compound	space group	theory	result
Mg15Cu2AsPd5	Immm	ML-r2SCAN	Drude plasma frequency 4.50 eV
Ta<sub>3</sub>SeCr<sub>8</sub>	P3m1, #156	ML-r2SCAN	Drude plasma frequency 2.55 eV
ZnRh<sub>2</sub>CrBa<sub>4</sub>	P-6m2, #187	ML-r2SCAN+rVV10	Drude plasma frequency 1.96 eV
Ba2PtGa3	Pmm2	ML-r2SCAN	Drude plasma frequency 3.31 eV
Mg3Ga48Rh9Au8	I-42m	ML-r2SCAN	Drude plasma frequency 3.15 eV
Au<sub>36</sub>Pd<sub>2</sub>Ag<sub>9</sub>Zn<sub>15</sub>Sc<sub>4</sub>	Pm, #6	ML-r2SCAN	Drude plasma frequency 4.56 eV
LuC	Fm-3m, #225	ML-r2SCAN	Drude plasma frequency 7.09 eV
Rh<sub>2</sub>MoCo<sub>2</sub>	P4/nmm, #129	ML-r2SCAN	Drude plasma frequency 4.20 eV
YRe2Co3	P2/c	ML-r2SCAN, from the Fermi surface	average Drude plasma frequency 2.22 eV
Pd<sub>2</sub>Zr<sub>6</sub>O	P2<sub>1</sub>/c, #14	ML-r2SCAN	Drude plasma frequency 1.83 eV
Ba6ZnNiPt2	F-43m	ML-r2SCAN	Drude plasma frequency 2.01 eV
HfPdY	P-62m, #189	ML-r2SCAN	Drude plasma frequency 2.56 eV
Ag<sub>2</sub>Co<sub>3</sub>Y<sub>3</sub>	R-3m, #166	ML-r2SCAN	Drude plasma frequency 2.47 eV
Sr<sub>2</sub>Ge<sub>4</sub>SnAs<sub>3</sub>	P-6m2, #187	ML-r2SCAN	Drude plasma frequency 3.86 eV
RuCoZrSi<sub>2</sub>	I-4m2, #119	ML-r2SCAN	Drude plasma frequency 4.59 eV
SnGaHg<sub>2</sub>	I-42d, #122	ML-r2SCAN	Drude plasma frequency 4.66 eV
YHo2NiCu2Al3	Amm2	ML-r2SCAN	Drude plasma frequency 3.77 eV
AlCoAc	C2/m, #12	ML-r2SCAN	Drude plasma frequency 2.63 eV
Ni<sub>15</sub>Ga<sub>3</sub>NbGe<sub>5</sub>	I23, #197	ML-r2SCAN	Drude plasma frequency 2.19 eV
HfCr2Ga2NiP10	R3m	ML-r2SCAN	Drude plasma frequency 1.14 eV
Rh<sub>4</sub>Pt<sub>2</sub>InZr	P-6m2, #187	ML-r2SCAN	Drude plasma frequency 3.93 eV
Rh<sub>3</sub>FeMn<sub>2</sub>	P4/mmm, #123	ML-r2SCAN	Drude plasma frequency 4.38 eV
Ga<sub>4</sub>Rh<sub>3</sub>NiLa<sub>2</sub>	P-4m2, #115	ML-r2SCAN	Drude plasma frequency 3.91 eV
RuAuPtMg	I-4m2, #119	ML-r2SCAN	Drude plasma frequency 4.91 eV
Ca<sub>2</sub>Zr<sub>2</sub>AgGe<sub>4</sub>Ir	P312, #149	ML-r2SCAN	Drude plasma frequency 2.31 eV
PtCs<sub>4</sub>O<sub>4</sub>	I4/m, #87	ML-r2SCAN+rVV10	Drude plasma frequency 0.74 eV
Co<sub>4</sub>TaLa<sub>2</sub>Si<sub>3</sub>	P-4m2, #115	ML-r2SCAN	Drude plasma frequency 2.31 eV
Co<sub>3</sub>FeTi<sub>2</sub>	P-1, #2	ML-r2SCAN	Drude plasma frequency 2.90 eV
N₂Sc₃Tl	P6₃/mmc	ML-r2SCAN+rVV10	Drude plasma frequency 3.89 eV
Rh2F4Al3	Cmce	ML-r2SCAN	Drude plasma frequency 3.07 eV
Ni<sub>7</sub>CuFeGa<sub>8</sub>Y<sub>3</sub>	Pm, #6	ML-r2SCAN	Drude plasma frequency 3.07 eV
Al<sub>2</sub>PdIn<sub>6</sub>	I-43d, #220	ML-r2SCAN	Drude plasma frequency 5.66 eV